A fitted model's guesses for possibly hypothetical materials (not first-principles results).

Calculations on a (001)-oriented tetragonal VLuC surface (space group P42/mmc) with ML-DFT-r2SCAN yield an E_vac − EF of 2.9 eV.
Calculations on a (121)-oriented orthorhombic AlCu2Sc2 surface (space group Immm) with ML-DFT-r2SCAN yield an E_vac − EF of 3.8 eV.